## GdNbO4 (010) with a Zr2Si (101) overlayer
ML-r2SCAN+rVV10 results
remark: this method failed a lab check
interface separation energy: 1.4 J/m²

## Pd3Mg(001) (P4/nmm)
ML-DFT-r2SCAN results
E_vac − EF: 4.7 eV

## BaSrGaSbO6 (F-43m)
ML-PBE0 results
enthalpy of formation: -2.3 eV atom⁻¹

## In0.4375Ga0.5625As/In0.1875Al0.8125P0.875Sb0.125 on GaAs(001)
ML-HSE06 + SOC results
remark: this method failed a lab check
VBM of In0.4375Ga0.5625As relative to In0.1875Al0.8125P0.875Sb0.125: 0.7 eV

## K2ZnCoO4 (Pc)
ML-DFT-r2SCAN results
high-frequency dielectric constant: 4.0

## ordered Mg0.5Zn0.5BeTe1.875S0.125 (P1)
ML-HSEsol results
estimated bandgap energy: 2.9 eV

## CaF2 (111) with a GdTaO4 (001) overlayer
ML-r2SCAN+rVV10 results
remark: this method failed a lab check
interface separation energy: 1.1 J/m²

## Li3Zr16Zn29 (R32)
ML-DFT-r2SCAN results
enthalpy of formation: -0.3 eV atom⁻¹

## K2Cd(SO4)2·2H2O (P21/c)
ML-DFT-r2SCAN results
shear modulus μ: 16 GPa

## Co2Ge3O8 (P4332)
ML-DFT-r2SCAN results
average linear thermal expansion coefficient at 300 K: 6 ppm/°C

## Al0.6875In0.3125P/GaP0.0625As0.9375 heterostructure on a (001) GaAs substrate
ML-HSE06 + SOC results
remark: this method failed a lab check
CBM of GaAs0.9375P0.0625 relative to In0.3125Al0.6875P: 0.0 eV

## Ti2Mn3Ge (P63/mmc)
ML-DFT-r2SCAN results
estimated bandgap energy: 0.0 eV

## Zn2P2O7 (P1)
ML-r2SCAN+U results
mh*: 4 mₑ

## amorphous ZrO2 with a Sb overlayer
ML-DFT-r2SCAN results
remark: a learned potential made the glass
ideal work of separation with unrelaxed surfaces: 0.3 J/m²

## InS (010)/Rb2PtS2 (001) heterojunction
ML-r2SCAN+rVV10 with HSE06 band edges results
VBM of InS relative to Rb2PtS2: -1.5 eV

## SrMgPd2(01-12) (R-3m)
ML-DFT-r2SCAN results
r²SCAN ΔE_ads(S): -2.3 eV

## BaO(11-24) (P63/mmc)
ML-DFT-r2SCAN results
VBM depth below vacuum: 3.0 eV

## N2PtB3(0001) (R-3m)
ML-DFT-r2SCAN results
r²SCAN ΔE_ads(F): 0.2 eV

## amorphous In0.47Al0.25Sn0.19Zn0.09O1.55
ML-r2SCAN+rVV10 results
remark: a learned potential made the glass
gravimetric density: 6.0 g/cm³

## Rh3Bi2S2(01-12) (R-3m)
ML-r2SCAN+rVV10 results
E_vac − EF: 4.6 eV

## NaMgI3 (Pnma), (100) surface
ML-DFT-r2SCAN results
E_surf: 0.2 J/m²

## RuSi (100) with a SrSe (100) overlayer
ML-r2SCAN+rVV10 results
remark: this method failed a lab check
interface separation energy: 1.3 J/m²

## CoCrSO6(30-32) (P321)
ML-DFT-r2SCAN results
VBM depth below vacuum: 6.2 eV

## Zr2Ag on Si(001), with segregated Mo
ML-r2SCAN with HSE06 band edges results
remark: this method failed a lab check
n-type Schottky barrier height: 0.3 eV